Learned estimates of DFT results for possibly hypothetical materials (not calculations)

crystal  symmetry  system  theory  remark  result
LaYTl6O12  C2  -  ML-DFT (r2SCAN)  -  compression modulus 127 GPa
CsSi  I41/acd, No. 142  -  ML-hybrid DFT (HSE06)  -  estimated band gap 1.7 eV
Ga0.25In0.75As/In0.875Ga0.125As0.3125P0.6875 heterojunction, (001) orientation, at the in-plane lattice constant of In0.875Ga0.125As  -  -  ML-HSE06 + spin-orbit coupling  this method failed a lab check  E_c(In0.875Ga0.125As0.3125P0.6875) - E_c(In0.75Ga0.25As) 0.3 eV
Hg3Ga2O6(010) slab  P21/c, No. 14  -  ML-DFT (r2SCAN)  -  surface energy γ 0.5 J m-2
C5H8LiNO4  P1, No. 1  -  ML-r2SCAN+U  -  CBM effective mass 6 mₑ
β-Ga0.75Al1.25O3/β-Ga2O3 heterojunction, (010) orientation, at the in-plane lattice constant of β-Al0.25In0.25Ga1.5O3  -  -  an ML model of a dielectric-dependent hybrid + spin-orbit coupling  this method failed a lab check  E_v(β-Al1.25Ga0.75O3) - E_v(β-Ga2O3) -0.1 eV
Zr6MnIr2  P-62m  -  ML-DFT (r2SCAN)  -  estimated band gap 0.0 eV
amorphous Ti54Zr35Fe11 oxynitride with 50% N  -  -  ML-r2SCAN with HSE06's shift  a learned potential made the glass; this method failed a lab check  estimated E_g (Tauc) 2.9 eV
amorphous 75.8SiO2·11.8P2O5·7.5Bi2O3·5Y2O3  -  -  ML-r2SCAN+rVV10  a learned potential made the glass  density ρ 3.3 g cm⁻³
Li2SrGeSe4  I-42m  -  ML-r2SCAN+rVV10  -  CBM effective mass 0.4 mₑ
interface between Zr3Ba and a-Al2O3, interfacial oxygen 4.5 nm⁻²  -  -  ML-DFT (r2SCAN)  a learned potential made the glass; this method failed a lab check  eWF 3.1 eV
a-Ge9Si19Se72  -  -  ML-r2SCAN+rVV10  a learned potential made the glass  density ρ 3.6 g cm⁻³
monolayer PtS2 contacted by Ti3C2Cl2  -  -  ML-r2SCAN+rVV10 with HSE06 band edges  this method failed a lab check  barrier height Φ_Bn 0.4 eV
LiCl(100)/MnF2(100) heterostructure  -  -  ML-r2SCAN+rVV10 with HSE06 band edges  -  E_v(LiCl) - E_v(MnF2) -0.7 eV
Li2F  P-3m1, No. 164  Li and F on each other's sites, charge: 0  ML-DFT (r2SCAN)  -  antisite pair formation energy (nearby sites) 3.1 eV
SbI2Cl  P-1, No. 2  neutral Cl vacancy, chlorine-rich environment  ML-DFT (r2SCAN)  -  ΔE_f 2.4 eV